crystal	symmetry	case	method	result
MnTiO3	R3c	temperature: 300	ML-r2SCAN	mean κ_lat at 300 K with no phonon–isotope scattering (r2SCAN phonon BTE) 7.7 W m-1 K-1
Lu2NiO4	Fd-3m	at a temperature of 300 K	ML-r2SCAN	isotope-pure lattice thermal conductivity (LTC) 11.6 W m-1 K-1
Sr6BiAl(BO3)6	R-3	at a temperature of 300 K	ML-r2SCAN	isotope-pure lattice thermal conductivity (LTC) 1.73 W m-1 K-1
Mg3Be5Al6O17	P21	temperature: 300	ML-r2SCAN	mean κ_lat at 300 K with no phonon–isotope scattering (r2SCAN phonon BTE) 21.8 W m-1 K-1
AgCd2F5	Cmcm	at 300 K	ML-r2SCAN	isotope-pure lattice thermal conductivity (LTC) 1.41 W m-1 K-1
Zn4In6Se13	I-43m	at a temperature of 300 K	ML-r2SCAN	isotope-pure lattice thermal conductivity (LTC) 3.5 W m-1 K-1
ordered CoSe0.5S0.5	Cmm2	at a temperature of 300 K	ML-r2SCAN	isotope-pure lattice thermal conductivity (LTC) 8.6 W m-1 K-1
braggite (PdPt3S4)	-	temperature: 300	ML-r2SCAN	mean κ_lat at 300 K with no phonon–isotope scattering (r2SCAN phonon BTE) 28.2 W m-1 K-1
ordered Hg0.5Zn0.5Te	I-42d	temperature: 300	ML-r2SCAN	mean κ_lat at 300 K with no phonon–isotope scattering (r2SCAN phonon BTE) 1.15 W m-1 K-1
CsYW2O8	C222	-	ML-r2SCAN	mean κ_lat at 300 K with no phonon–isotope scattering (r2SCAN phonon BTE) 1.67 W m-1 K-1
K2Sr2PuO6	Pbcn	at a temperature of 300 K	ML-r2SCAN	isotope-pure lattice thermal conductivity (LTC) 2.13 W m-1 K-1
Hf2MgTi2ZnCu2O11	P-1	at a temperature of 300 K	ML-r2SCAN+U	isotope-pure lattice thermal conductivity (LTC) 2.58 W m-1 K-1
ordered Ba1.5Ca0.5Si	Ibam	at a temperature of 300 K	ML-r2SCAN	isotope-pure lattice thermal conductivity (LTC) 1.15 W m-1 K-1
Sc(CO3)(OH)	P212121	at a temperature of 300 K	ML-r2SCAN	isotope-pure lattice thermal conductivity (LTC) 2.98 W m-1 K-1
ordered Ga0.75Al0.25Sb	P-43m	at a temperature of 300 K	ML-r2SCAN	isotope-pure lattice thermal conductivity (LTC) 38 W m-1 K-1
LuBiO3	C2/c	temperature: 300	ML-r2SCAN	mean κ_lat at 300 K with no phonon–isotope scattering (r2SCAN phonon BTE) 1.89 W m-1 K-1